Surrogate-model predictions

crystal & symmetry & system & method & remark & result \\
\hline
baddeleyite (ZrO2) & - & Mn on Zr's site next to a vacancy of O & surrogate HSE06 & - & binding energy (positive if they attract) (Mn_Zr(+1) + v_O(+2) → Mn_Zr–v_O(+3)) 0.06 eV \\
zinc-blende ZnSe & - & interstitial Fe atoms [+1] & ML-HSE06 & - & migration energy 0.47 eV \\
hexagonal La2O3 & - & Fe on La's site next to Ge on La's site & surrogate HSE06 & - & binding energy for E_F pinned at mid-gap 0.3 eV \\
diamond & - & As_C substitution next to Ga replacing a C atom & ML-estimated HSE06 & shallow levels aren't counted & +1/0 charge-state transition energy above the VBM 0.93 eV \\
monoclinic HfO2 & P21/c & complex of a Ca atom occupying a Hf site and substitutional P on the O sublattice & ML-HSE06 & - & energy released by the reaction Ca_Hf(-2) + P_O(+5) → Ca_Hf–P_O(+3) 3.15 eV \\
Y3Al5O12 & Ia-3d & migration of interstitial boron, garnet, charge -1 & ML-estimated r2SCAN & - & migration barrier 1.32 eV \\
InGaAs2 & - & Mo in interstitial configuration in the 0 charge state, ordered zinc-blende & surrogate r2SCAN & - & migration barrier 0.73 eV \\
α-quartz SiO2 & - & Li_Si-Mg_Si complex & ML-predicted HSE06 & shallow levels aren't counted & -1/-2 ionization level above the VBM 3.78 eV \\
zinc-blende GaAs & - & mobile interstitial Co with charge 0 & ML-estimated r2SCAN & - & energy barrier for diffusion (excluding formation) 0.31 eV \\
alpha-Al2O3 & - & nearest-neighbour configuration of Nb substituting for Al and a single F interstitial & ML-estimated HSE06 & - & binding energy (positive if they attract) (Nb_Al(-2) + F_i(-1) → Nb_Al–F_i(-3)) -0.12 eV \\
β-Si3N4 & - & complex of one Ta atom in place of a host Si atom and As substituting for N at nearest-neighbour separation & ML-predicted HSE06 & shallow levels aren't counted & E_C − ε(+2/+1) 5.29 eV \\
wurtzite BeO & - & nearest-neighbour configuration of the Zn_Be substitutional defect and an interstitial Co atom & surrogate HSE06 & shallow levels aren't counted & E_C − ε(0/-1) 2.45 eV \\
4H-SiC & - & vacancy on the Si sublattice and the Sn-on-Si substitution on neighbouring sites & surrogate HSE06 & - & pair binding energy (Sn_Si(0) + v_Si(-2) → Sn_Si–v_Si(-2)) 0.25 eV \\
ZrSiO4 & - & Sb on interstitial sites in the +3 charge state, zircon-type & estimated r2SCAN & - & migration barrier 1.31 eV \\
wurtzite AlN & - & La on Al's site next to Ti on Al's site & ML-predicted HSE06 & - & binding energy (positive if they attract) (Fermi level at the valence band's top) -0.24 eV \\
cubic Y2O3 & Ia-3 & Ti_Y substitution beside germanium replacing an yttrium atom & ML-HSE06 & shallow levels aren't counted & -2/-3 thermodynamic level (from VBM) 5.22 eV \\